Estimates, from a fitted model

ML-estimated band gap [eV]:
GaSb0.92Bi0.08, 0.49
CoBiBrO2, 2.39
HfK4Te4, 2.36
Tl4PbBr6, 2.81
PrTiBO5, 3.44
S8Ta, 1.70
Pd0.75Pt0.25S, 0.92
AgFeGeSe4, 1.20
NaSe3P3, 2.24
Ag4GeTe3, 0.41
C6Cs10Cu5O22, 2.61
NdSBr0.94F0.06 (P2_1/c), 3.04
RhMn2P12, 0.24
KEu0.9Sr0.1SbS4, 1.39
K2Rb0.9Cs0.1PdF5, 3.26
Rb4CoTeO6, 2.43
F4I2K2Zr, 3.28
DyKSe2, 3.09
C6CrK3O6 (P-1), 2.73
CdO3Re, 0.62
Ca2KO17Pb2Sb5, 3.38
AuF6K2Na, 3.03
Bi0.38Dy0.62VO4 (I4_1/amd), 2.79
Pb3Br0.2I1.8O2 (Pnma), 2.51
Mn0.9Ru0.1Sr2O4 (P-42_1c), 1.17
MgCd3S4 (Pmn21), 2.97
Bi1.24Sb0.76Te0.49Se2.51, 0.26
In0.8Ge0.2As, 0.51
GaN0.96As0.04 (P63mc), 2.90
CdLaOP, 1.97
K0.2Na0.8AlMo2O8, 4.10
Sr6Ga2GeSe11, 2.29